Estimated by a model fitted to DFT

Formula & Symmetry & Case & Theory & Remark & Result \\
\hline
2H-tungsten diselenide & P6$_3$/mmc & titanium–zinc defect pair (Ti$_{W}$–Zn$_{W}$) & ML-DFT-HSE06 & shallow levels aren't counted & transition level above valence band (0/-1) 0.16 eV \\
A-lanthanum(III) oxide & - & tantalum–zirconium defect pair (Ta$_{La}$–Zr$_{La}$) & ML-DFT-HSE06 & shallow levels aren't counted & transition level above valence band (-1/-3) 5.06 eV \\
wurtzite aluminum nitride & P6$_3$mc & hafnium–tin defect pair (Hf$_{Al}$–Sn$_{Al}$) & estimated DFT-HSE06 & shallow levels aren't counted & transition level above valence band (-1/-2) 5.39 eV \\
hafnium dioxide & Pca2$_1$ & fluorine–iron defect pair (F$_{i}$–Fe$_{i}$) & ML-predicted DFT-HSE06 & shallow levels aren't counted & transition level above valence band (+3/+2) 1.04 eV \\
tetragonal germanium oxide & - & cadmium–hydrogen defect pair (Cd$_{Ge}$–H$_{i}$) & surrogate DFT-HSE06 & shallow levels aren't counted & transition level above valence band (+1/0) 0.46 eV \\
wurtzite zinc(II) oxide & P6$_3$mc & lithium–phosphorus defect pair (Li$_{Zn}$–P$_{O}$) & ML-predicted DFT-HSE06 & shallow levels aren't counted & transition level above valence band (+2/0) 1.1 eV \\
wurtzite gallium(III) nitride & - & niobium–selenium defect pair (Nb$_{Ga}$–Se$_{N}$) & surrogate DFT-HSE06 & shallow levels aren't counted & transition level above valence band (+2/+1) 1.92 eV \\
C-type yttrium(III) oxide & - & vacancy–carbon defect pair (V$_{Y}$–C$_{i}$) & ML-DFT-HSE06 & shallow levels aren't counted & transition level above valence band (+1/-1) 2.97 eV \\